These calculated values have been blurred a little, so none is exact

Formula  Space group  System  Functional  Remark  Result
3C-SiC  #216  Al-B pair (Al(Si)–B(Si))  approximate hybrid DFT (HSE06)  -  complex binding energy (Al(Si)′ + B(Si)× ⇌ (Al(Si)-B(Si))′, energy cost of separating the pair) 0.27 eV
cubic diamond (C)  -  Al-vacancy pair (Al(C)–V(C))  approximate hybrid DFT (HSE06)  -  complex binding energy (Al(C)′ + V(C)′ ⇌ (Al(C)-V(C))′′, energy cost of separating the pair) 6.17 eV
monoclinic HfO2  #14  Nb-Si pair (Nb(Hf)–Si(Hf))  approximate hybrid DFT (HSE06)  -  complex binding energy (Nb(Hf)′ + Si(Hf)× ⇌ (Nb(Hf)-Si(Hf))′, energy cost of separating the pair) 0.35 eV
AlN  -  Hf-Sc pair (Hf(Al)–Sc(Al))  approximate hybrid DFT (HSE06)  -  complex binding energy (neutral pair from neutral constituents, energy cost of separating the pair) 0.07 eV
HfZrO4  Pc  Ga on Hf's site next to Y on Hf's site, an ordered alloy  approximate hybrid DFT (HSE06)  -  ε(−1/−2) − E_v 0.98 eV
alpha-Al2O3  -  Y-vacancy pair (Y(Al)–V(O))  approximate hybrid DFT (HSE06)  a lower state of Y_Al–v_O(+3) may be missing  complex binding energy (Y(Al)• + V(O)•• ⇌ (Y(Al)-V(O))•••, energy cost of separating the pair) 0.27 eV
GaN  -  F-P pair (F(N)–P(N))  approximate hybrid DFT (HSE06)  -  complex binding energy (neutral pair from neutral constituents, energy cost of separating the pair) 0.77 eV
ZnO  -  Cu-Ga pair (Cu(Zn)–Ga(Zn))  approximate hybrid DFT (HSE06)  -  complex binding energy (Cu(Zn)× + Ga(Zn)• + e⁻ ⇌ (Cu(Zn)-Ga(Zn))×, energy cost of separating the pair) 0.38 eV